Estimated by a model fitted to DFT

polar orthorhombic hafnium oxide in Pca2_1, #29, complex formed by F on the O site and Cu in an interstitial position (F_O–Cu_i); estimated hybrid DFT (HSE06) (remark: shallow levels aren't counted); (2−/4−) transition level above the valence band 5.84 eV